Predictions of a model fitted to DFT for known or invented materials (not simulated directly).

ML-DFT-r2SCAN run on LaGd5Al6O18 (No. 150), T/K = 300 finished: isotopically pure lattice thermal conductivity = 4.4 W/(m K)
ML-DFT-HSE06 run on NaVO2 (No. 12) finished: estimated band gap = 2.66 eV
ML-RPBE run on Mg2Cu3(010) surface (No. 63) finished: adsorption energy of CH3 by RPBE = 0.81 eV
an ML model of a dielectric-dependent hybrid+SOC run on PbSn0.5Ti0.5O3/LaScO3 on CaZrO3(001) (remark: this method failed a lab check) finished: electron barrier from the first layer into the second = 2.35 eV
ML-r2SCAN on a learned potential's paths run on SrZn (Cmcm), Zn migration by the vacancy mechanism, path: the easiest finished: migration barrier = 0.64 eV
ML-DFT-HSE06 run on CoMnMo2O6(010) surface (No. 15), from the bulk band edges finished: ionization energy = 5.63 eV
ML-r2SCAN+rVV10 with HSE06 band edges run on AuIn2(111) contact to single-layer InSe (remark: this method failed a lab check) finished: electron barrier = 0.20 eV
ML-DFT-r2SCAN run on Pb2TaN3 (No. 36), neutral vacancy on the N sublattice, in the nitrogen-rich limit finished: formation energy = 1.95 eV
ML-DFT-r2SCAN run on Ni3Sb in contact with AlN(0001) finished: interface energy = 2.02 J/m²
ML-r2SCAN+rVV10 with HSE06 band edges run on tetragonal NbRu(101)/cubic Y2O3(110) stack (remark: this method failed a lab check) finished: electron barrier = 1.37 eV
ML-r2SCAN+rVV10 run on SiO2(100) (rutile type)–Re(0001) interface (remark: this method failed a lab check) finished: work of separation = 0.57 J/m²
ML-r2SCAN+rVV10 run on monoclinic CuAl(10-1) on a tetragonal BaSrTi2O6(110) [perovskite (100)] substrate (remark: this method failed a lab check) finished: work of separation = 1.92 J/m²